Properties predicted by machine learning (not calculations)

At the ML-DFT-r2SCAN level, Mn$_{3}$Al$_{4}$Cu$_{8}$Ni$_{7}$ (Pm$\bar{3}$m) shows an α$_{V}$/3 at 300 K of 12.5 ×10⁻⁶ K⁻¹.

At the ML-r2SCAN, quasi-harmonic to first order level, Si3N4 (P-62c) shows an average linear CTE at 300 K (r2SCAN) of 0.9 ×10⁻⁶ K⁻¹.

At the ML-r2SCAN, quasi-harmonic to first order level, BaSc$_{3}$InN$_{2}$ (P4/nmm) shows an average linear CTE at 300 K (r2SCAN) of 11.0 ×10⁻⁶ K⁻¹.

According to ML-r2SCAN+U+rVV10, MgWO$_{2}$ (P2/c) has an α$_{V}$/3 at 300 K of 7.6 ×10⁻⁶ K⁻¹.